# Machine-learning estimates for real and hypothetical materials (not calculations)

1. Ga0.875Al0.125As/Al0.875Ga0.125As0.5625P0.4375 interface on InP(001): ML-HSE06 + SOC (remark: this method failed a lab check) ΔEv (Al0.125Ga0.875As relative to Al0.875Ga0.125As0.5625P0.4375) 0.52 eV
2. GaNi5Y12 (Immm, orthorhombic): ML-PBEsol shear elastic modulus 25.5 GPa
3. hexagonal V2AlC (0001) contact on skutterudite IrAs3 (110): ML-r2SCAN+rVV10 with HSE06 band edges (remark: this method failed a lab check) n-type SBH 1.00 eV
4. YLa3Li4Te3O14 (R-3m, rhombohedral): ML-HSE06 predicted VBM–CBM gap 3.30 eV